the Al₀.₀₆₂₅In₀.₉₃₇₅As/In₀.₈₇₅Al₀.₁₂₅As₀.₄₃₇₅P₀.₅₆₂₅ heterojunction on a (001) InP substrate was studied in ML-HSE06 + SOC (remark: this method failed a lab check), where its conduction band offset ΔEc (positive if lower in the first layer) equals 0.35 eV.
the Ga₀.₃₇₅Al₀.₆₂₅Sb/InSb heterojunction on a (001) InP substrate was studied in ML-HSE06 + SOC (remark: this method failed a lab check), where its conduction band offset ΔEc (positive if lower in the first layer) equals -0.53 eV.
the Ga₀.₉₃₇₅In₀.₀₆₂₅P/In₀.₆₈₇₅Ga₀.₃₁₂₅As₀.₅P₀.₅ heterojunction on a (001) GaAs substrate was studied in ML-HSE06 + SOC (remark: this method failed a lab check), where its conduction band offset ΔEc (positive if lower in the first layer) equals -0.34 eV.
the In₀.₆₂₅Ga₀.₃₇₅As₀.₁₂₅P₀.₈₇₅/In₀.₃₇₅Ga₀.₆₂₅As₀.₆₈₇₅Sb₀.₃₁₂₅ heterojunction on a (001) GaSb substrate was studied in ML-HSE06 + SOC (remark: this method failed a lab check), where its conduction band offset ΔEc (positive if lower in the first layer) equals -0.19 eV.
Within ML-HSE06 + SOC, Mg0.3125Zn0.6875O/In0.3125Al0.625Ga0.0625N on GaN(0001) (remark: this method failed a lab check) is found to have a conduction band offset ΔEc (positive if lower in the first layer) of -0.32 eV.
Within ML-HSE06 + SOC, the In₀.₃₁₂₅Ga₀.₆₈₇₅As₀.₁₈₇₅Sb₀.₈₁₂₅/ZnTe heterojunction on a (001) InAs substrate (remark: this method failed a lab check) is found to have a conduction band offset ΔEc (positive if lower in the first layer) of 0.92 eV.
the AlAs/GaAs₀.₃₁₂₅P₀.₄₃₇₅Sb₀.₂₅ heterojunction on a (001) GaAs substrate was studied in ML-HSE06 + SOC (remark: this method failed a lab check), where its conduction band offset ΔEc (positive if lower in the first layer) equals 0.22 eV.
the Ga₀.₄₃₇₅Al₀.₅₆₂₅As/In₀.₈₁₂₅Ga₀.₁₈₇₅As₀.₀₆₂₅P₀.₉₃₇₅ heterojunction on a (001) InP substrate was studied in ML-HSE06 + SOC (remark: this method failed a lab check), where its conduction band offset ΔEc (positive if lower in the first layer) equals -0.43 eV.
the AlP₀.₁₈₇₅As₀.₈₁₂₅/AlSb heterojunction on a (001) GaAs substrate was studied in ML-HSE06 + SOC (remark: this method failed a lab check), where its conduction band offset ΔEc (positive if lower in the first layer) equals -0.04 eV.
Within ML-HSE06 + SOC, the Zn₀.₅₆₂₅Cd₀.₄₃₇₅S₀.₇₅Te₀.₂₅/Sn heterojunction on a (110) GaAs substrate (remark: this method failed a lab check) is found to have a conduction band offset ΔEc (positive if lower in the first layer) of 0.00 eV.
Si0.59375Ge0.40625/Si0.4375Ge0.5625 on Si(001) was studied in ML-HSE06 + SOC (remark: this method failed a lab check), where its conduction band offset ΔEc (positive if lower in the first layer) equals 0.06 eV.
Within ML-HSE06 + SOC, the In₀.₁₂₅Al₀.₄₃₇₅Ga₀.₄₃₇₅P₀.₈₇₅Sb₀.₁₂₅/AlSb₀.₁₈₇₅As₀.₈₁₂₅ heterojunction on a (110) Ge substrate (remark: this method failed a lab check) is found to have a conduction band offset ΔEc (positive if lower in the first layer) of -0.20 eV.